Calculated results with some random noise added

Task: estimate the approximate HSE result for the (Al_Hf–Lu_Hf) defect complex in monoclinic hafnia (remark: the host may rearrange around Al_Hf–Lu_Hf(+1); a lower state of Al_Hf–Lu_Hf(+1) may be missing; the host may rearrange around Al_Hf(+1)).
Answer: Eb (> 0 is attractive) for Fermi level at the host's own trapped hole's level 1.89 eV